We used a machine-learned model to estimate what the named method would give for every value below; these are not calculations or measurements. Some random noise has been added.

Result for a single Ni interstitial placed at the Os-on-Si(001) interface (remark: an idealized interface), ML-predicted r2SCAN level, interface segregation energy (referenced to the dopant inside the semiconductor, negative if the best interface site attracts it): about -1.4 eV.
For reference, the ML-predicted r2SCAN separation energy per unit area (after relaxation, impurity kept on the side that minimizes the energy) for the Cu(111)/HfSiO4(100) (zircon structure) interface with Al at an areal density of 14.0 nm^-2 (remark: not checked against measurements) is 0.86 J/m².
Within the ML-predicted r2SCAN+rVV10 approximation, the work of separation after relaxation for rutile-type IrO2(110) coated with Pt(111), with Cl at a coverage of 0.42 ML at the boundary (remark: this method has passed no lab check, and failed one on pairs that react) takes the value 1.25 J/m².
Based on ML-predicted r2SCAN, the segregation energy for N at an interstitial site at the NbIr/SiGe(001) interface (remark: an idealized interface) is estimated at about -2.44 eV.
Note that the ML-predicted r2SCAN interface segregation energy for C at an interstitial site sitting between the Li (bcc) film and the Ge(110) surface (remark: an idealized interface) is -2.92 eV.
The table lists the ML-predicted r2SCAN+rVV10 interfacial work of separation (both surfaces relaxed, impurity retained by the one that binds it more strongly) for Nb2O5(111) (B-type pentoxide structure) covered first with 6.9e14 atoms/cm² of Cl and then with Ta(110) (remark: this method failed a lab check: a work of adhesion's change between two substrates) as 0.5 J/m2.
Result for an extra H atom between lattice sites as a nearest neighbour of one C atom in place of a host Ge atom in germanium, ML-predicted HSE06 level, pair dissociation energy (energy needed to split the neutral pair into isolated neutral defects): about 1.4 eV.
[ML-predicted r2SCAN] The relaxed film-substrate work of separation for the In(101)/C-ended W2C(110) (ζ-Fe2N structure) stack with 0.78 ML of Mn between the layers (remark: not checked against measurements) is about 2.3 J/m2.
The relaxed work of adhesion for an interface holding S at a coverage of 0.94 ML between Au(111) and orthorhombic perovskite-type LaGaO3(010) (remark: not checked against measurements), according to ML-predicted r2SCAN, is about 0.2 J/m².
What does ML-predicted HSE06 give for the neutral-state binding energy of the Li-on-Ge substitution immediately neighbouring As substituting for Ge in SiGe (F-43m)? 1.50 eV.
This section concerns the Mo_i defect as a nearest neighbour of an extra Pd atom between lattice sites in Si, whose pair stabilization energy (energy saved by combining two neutral defects into a neutral complex) in ML-predicted HSE06 is 1.1 eV.
Applied to tetragonal zirconia-type ZrO2(101) coated with Mo(110), with S at an areal density of 11.7 nm^-2 at the boundary (remark: this method failed a lab check: a work of adhesion's change between two substrates), ML-predicted r2SCAN+rVV10 gives the relaxed separation work as 0.38 J/m².
The work of separation (relaxed, with the impurity staying on whichever surface gives the lower energy) that ML-predicted r2SCAN assigns to TiAl(101) on TaN-ended ε-Fe2N-type Ta2N(11-21) with H at 0.69 monolayer coverage trapped beneath the film (remark: not checked against measurements) is 2.13 J/m².
